Within ML-HSE06+SOC, the In0.75Ga0.25As0.625P0.375/In0.25Ga0.75As0.75Sb0.25 interface on a (001) InP substrate (remark: this method failed a lab check) is found to have a hole barrier from the first layer into the second of -0.4 eV.
the AlxGa1−xSb (x = 0.5)/In0.125Al0.0625Ga0.8125As0.0625Sb0.9375 interface on a (001) InP substrate was studied in ML-HSE06+SOC (remark: this method failed a lab check), where its hole barrier from the first layer into the second equals -0.2 eV.
Within ML-HSE06+SOC, the Si1−xGex (x = 0.875)/Si1−xGex (x = 0.15625) interface on a (001) GaAs substrate (remark: this method failed a lab check) is found to have a hole barrier from the first layer into the second of 0.4 eV.
Within ML-HSE06+SOC, the ZnxCd1−xSe (x = 0.25)/InxGa1−xAs (x = 0.5) interface on a (001) Zn0.25Cd0.75Se substrate (remark: this method failed a lab check) is found to have a hole barrier from the first layer into the second of -0.9 eV.
the AlAs1−xSbx (x = 0.125)/Al0.5Ga0.5As0.75P0.25 interface on a (110) GaAs substrate was studied in ML-HSE06+SOC (remark: this method failed a lab check), where its hole barrier from the first layer into the second equals 0.1 eV.
the GaSb/GaAs1−xSbx (x = 0.75) interface on a (001) InP substrate was studied in ML-HSE06+SOC (remark: this method failed a lab check), where its hole barrier from the first layer into the second equals 0.2 eV.
Within ML-HSE06+SOC, the GaSb/AlAs0.3125P0.1875Sb0.5 interface on a (001) GaSb substrate (remark: this method failed a lab check) is found to have a hole barrier from the first layer into the second of 0.6 eV.
the AlAs1−xPx (x = 0.0625)/Al0.9375Ga0.0625As0.25Sb0.75 interface on a (001) InP substrate was studied in ML-HSE06+SOC (remark: this method failed a lab check), where its hole barrier from the first layer into the second equals -0.7 eV.
the In0.1875Al0.375Ga0.4375N/GaN interface on a (0001) In0.125Al0.875N substrate was studied in ML-HSE06+SOC (remark: this method failed a lab check), where its hole barrier from the first layer into the second equals 0.0 eV.
the HgxZn1−xTe (x = 0.0625)/In0.75Al0.25As0.9375P0.0625 interface on a (001) ZnTe substrate was studied in ML-HSE06+SOC (remark: this method failed a lab check), where its hole barrier from the first layer into the second equals 0.1 eV.
In0.3125Al0.5625Ga0.125N/AlN on GaN(0001) was studied in ML-HSE06+SOC (remark: this method failed a lab check), where its hole barrier from the first layer into the second equals 0.6 eV.
Within ML-HSE06+SOC, In0.3125Al0.1875Ga0.5N/AlN on InN(0001) (remark: this method failed a lab check) is found to have a hole barrier from the first layer into the second of 0.5 eV.
Within ML-HSE06+SOC, the Si/Zn0.75Cd0.25S0.625Se0.375 interface on a (001) GaAs substrate (remark: this method failed a lab check) is found to have a hole barrier from the first layer into the second of 1.1 eV.
Within ML-HSE06+SOC, the AlxGa1−xAs (x = 0.75)/ZnxCd1−xS (x = 0.5) interface on a (110) GaAs substrate (remark: this method failed a lab check) is found to have a hole barrier from the first layer into the second of 1.2 eV.
Within ML-HSE06+SOC, GaAs0.1875P0.8125/Al0.5625Ga0.4375As0.75P0.25 on GaAs(001) (remark: this method failed a lab check) is found to have a hole barrier from the first layer into the second of 0.2 eV.
Within ML-HSE06+SOC, the InxGa1−xAs (x = 0.875)/AlAs1−xSbx (x = 0.3125) interface on a (001) InP substrate (remark: this method failed a lab check) is found to have a hole barrier from the first layer into the second of 0.2 eV.
the InxGa1−xP (x = 0.3125)/Al0.75Ga0.25As0.625P0.375 interface on a (001) In0.375Al0.625As substrate was studied in ML-HSE06+SOC (remark: this method failed a lab check), where its hole barrier from the first layer into the second equals 0.1 eV.
Within ML-HSE06+SOC, the In0.625Ga0.375As0.3125Sb0.6875/AlAs interface on a (110) GaAs substrate (remark: this method failed a lab check) is found to have a hole barrier from the first layer into the second of 1.7 eV.
Within ML-HSE06+SOC, Al0.5625Ga0.4375As/Al0.25Ga0.75As0.8125Sb0.1875 on GaAs(001) (remark: this method failed a lab check) is found to have a hole barrier from the first layer into the second of -0.5 eV.
the ZnS1−xTex (x = 0.6875)/InxGa1−xP (x = 0.3125) interface on a (001) AlAs substrate was studied in ML-HSE06+SOC (remark: this method failed a lab check), where its hole barrier from the first layer into the second equals 0.3 eV.
Within ML-HSE06+SOC, In0.625Ga0.375As/Ge on InP(001) (remark: this method failed a lab check) is found to have a hole barrier from the first layer into the second of -0.6 eV.
the Si1−xSnx (x = 0.09375)/Si1−xGex (x = 0.8125) interface on a (110) GaAs substrate was studied in ML-HSE06+SOC (remark: this method failed a lab check), where its hole barrier from the first layer into the second equals -0.3 eV.
the GaAs1−xSbx (x = 0.375)/GaP1−xSbx (x = 0.875) interface on a (001) GaSb substrate was studied in ML-HSE06+SOC (remark: this method failed a lab check), where its hole barrier from the first layer into the second equals 0.0 eV.
Within ML-HSE06+SOC, the InxGa1−xSb (x = 0.3125)/AlSb interface on a (001) AlSb substrate (remark: this method failed a lab check) is found to have a hole barrier from the first layer into the second of 0.5 eV.